# Values estimated by a neural network for known or invented materials (not simulated directly)

Compound  Functional  Remark  Mass density [g/cm³]
amorphous 67.1SiO₂-24.2Al₂O₃-8.7BaO (mol%)  ML-r2SCAN+rVV10  a learned potential made the glass  2.7
amorphous Co56Ni29P7B8  ML-r2SCAN  a learned potential made the glass  8.4